Estimated by a model fitted to DFT

According to ML-predicted HSE06, the W_S–Zr_W complex in 2H-WS₂ has a binding energy (W_S (q = 0) + Zr_W (q = 0) ⇌ (W_S–Zr_W) (q = 0), isolated defects minus complex) of 0.34 eV.